These calculated values have been blurred a little, so none is exact

β-Ga2O3, Hf on the Ga sublattice and N substituting for O on neighbouring sites; approximate HSE06; transition level above valence band (+2/+1) 1.81 eV
monoclinic HfO2, Ba_Hf substitution paired with a lutetium atom occupying a hafnium site; approximate HSE06 (remark: the host may rearrange around Ba_Hf–Lu_Hf(0); the host may rearrange around Ba_Hf(0)); charge-neutral pair binding energy 0.67 eV